crystalline Hf₃ZrN₄ on ZrO₂ | ML-r2SCAN (remark: a learned potential made the glass; this method failed a lab check) | effective work function 3.46 eV
crystalline MoAlC₂ on HfSiO₄ | ML-r2SCAN (remark: a learned potential made the glass; this method failed a lab check) | effective work function 4.07 eV
crystalline Ag₃Cu on Al₂O₃ | ML-r2SCAN (remark: a learned potential made the glass; this method failed a lab check) | effective work function 4.36 eV
Mg3Nb on amorphous ZrO2 | ML-r2SCAN (remark: a learned potential made the glass; this method failed a lab check) | effective work function 3.53 eV
crystalline W₃MoN₄ on SiO₂ | ML-r2SCAN (remark: a learned potential made the glass; this method failed a lab check) | effective work function 4.98 eV
BiCa on ZrO₂, with 4.5 O/nm² at the interface | ML-r2SCAN (remark: a learned potential made the glass; this method failed a lab check) | effective work function 3.96 eV
largely disordered HfPt on ZrO₂ | ML-r2SCAN (remark: a learned potential made the glass; this method failed a lab check) | effective work function 3.66 eV
Pd₃Ti on HfO₂, with 4.5 O/nm² at the interface | ML-r2SCAN (remark: a learned potential made the glass; this method failed a lab check) | effective work function 4.79 eV
crystalline NbWC2 on amorphous Al2O3 | ML-r2SCAN (remark: a learned potential made the glass; this method failed a lab check) | effective work function 4.07 eV
Nb₃Pb on SiO₂ | ML-r2SCAN (remark: a learned potential made the glass; this method failed a lab check) | effective work function 4.22 eV
PtTa on HfSiO₄ | ML-r2SCAN (remark: a learned potential made the glass; this method failed a lab check) | effective work function 4.45 eV
AlCu on Al₂O₃, with 7 O/nm² at the interface | ML-r2SCAN (remark: a learned potential made the glass; this method failed a lab check) | effective work function 4.10 eV
LuRu on HfO₂ | ML-r2SCAN (remark: a learned potential made the glass; this method failed a lab check) | effective work function 3.48 eV
AuW on HfO₂ | ML-r2SCAN (remark: a learned potential made the glass; this method failed a lab check) | effective work function 4.38 eV
largely disordered PdMg on ZrO₂, with 4.5 O/nm² at the interface | ML-r2SCAN (remark: a learned potential made the glass; this method failed a lab check) | effective work function 4.06 eV
crystalline TaNbRu2 on amorphous HfO2 | ML-r2SCAN (remark: a learned potential made the glass; this method failed a lab check) | effective work function 4.02 eV
Os on HfSiO₄ | ML-r2SCAN (remark: a learned potential made the glass; this method failed a lab check) | effective work function 4.71 eV
Hf₃Rh on Al₂O₃ | ML-r2SCAN (remark: a learned potential made the glass; this method failed a lab check) | effective work function 3.69 eV
Fe₃Si on SiO₂ | ML-r2SCAN (remark: a learned potential made the glass; this method failed a lab check) | effective work function 4.30 eV
largely disordered NiTi on ZrO₂, with 7 O/nm² at the interface | ML-r2SCAN (remark: a learned potential made the glass; this method failed a lab check) | effective work function 3.77 eV
Be₃Ti on ZrO₂, with 7 O/nm² at the interface | ML-r2SCAN (remark: a learned potential made the glass; this method failed a lab check) | effective work function 3.76 eV
largely disordered La₃Cu on ZrO₂, with 4.5 O/nm² at the interface | ML-r2SCAN (remark: a learned potential made the glass; this method failed a lab check) | effective work function 3.48 eV
AuBi on Al₂O₃ | ML-r2SCAN (remark: a learned potential made the glass; this method failed a lab check) | effective work function 4.26 eV
W₃Mo on SiO₂ | ML-r2SCAN (remark: a learned potential made the glass; this method failed a lab check) | effective work function 4.10 eV
IrV on Al₂O₃, with 2 O/nm² at the interface | ML-r2SCAN (remark: a learned potential made the glass; this method failed a lab check) | effective work function 4.55 eV
crystalline MoPdN₂ on HfO₂ | ML-r2SCAN (remark: a learned potential made the glass; this method failed a lab check) | effective work function 4.39 eV
crystalline Nb₃Ir on HfO₂ | ML-r2SCAN (remark: a learned potential made the glass; this method failed a lab check) | effective work function 3.91 eV
crystalline Ta₃NbN₄ on Al₂O₃, with 2 O/nm² at the interface | ML-r2SCAN (remark: a learned potential made the glass; this method failed a lab check) | effective work function 4.44 eV
Sc₃Mg on ZrO₂ | ML-r2SCAN (remark: a learned potential made the glass; this method failed a lab check) | effective work function 3.57 eV
CoSn on amorphous ZrO2 with 4.5 O/nm² between them | ML-r2SCAN (remark: a learned potential made the glass; this method failed a lab check) | effective work function 4.61 eV
crystalline VN on HfO₂, with 2 O/nm² at the interface | ML-r2SCAN (remark: a learned potential made the glass; this method failed a lab check) | effective work function 4.76 eV
Sb₃Be on HfO₂, with 7 O/nm² at the interface | ML-r2SCAN (remark: a learned potential made the glass; this method failed a lab check) | effective work function 4.44 eV